Surrogate-model predictions

formula  functional  remark  result
Fm-3m Pt(111) on Fm-3m HoAs(100)  ML-r²SCAN+rVV10  -  work per unit area to separate the interface into two free surfaces 2.91 J m⁻²
orthorhombic GdAlO3(001) with a face-centered cubic Au(111) overlayer  ML-r²SCAN+rVV10  this method failed a lab check: work of separation  work per unit area to separate the interface into two free surfaces 0.96 J m⁻²
Fm-3m VH2(110) on Pm-3m NbRh3(100)  ML-r²SCAN+rVV10  -  work per unit area to separate the interface into two free surfaces 3.64 J m⁻²
tetragonal Ga2Te5(101) with a cubic Pd3Sn(100) overlayer  ML-r²SCAN+rVV10  this method failed a lab check: work of separation  work per unit area to separate the interface into two free surfaces 2.12 J m⁻²
trigonal MgBr2(0001) with a rhombohedral RbNdS2(10-14) overlayer  ML-r²SCAN+rVV10  -  work per unit area to separate the interface into two free surfaces 0.22 J m⁻²
orthorhombic BaZnF4(010) with an orthorhombic Sr2SnS4(010) overlayer  ML-r²SCAN+rVV10  -  work per unit area to separate the interface into two free surfaces 0.58 J m⁻²
Tl(0001) on LaInO3(010) (orthorhombic perovskite structure)  ML-r²SCAN+rVV10  this method failed a lab check: a work of adhesion's change between two substrates  reversible work per unit area to separate the interface into two free surfaces 1.7 J m⁻²
orthorhombic IrSi(101) with a hexagonal YCu5(10-10) overlayer  ML-r²SCAN+rVV10  -  work per unit area to separate the interface into two free surfaces 3.2 J m⁻²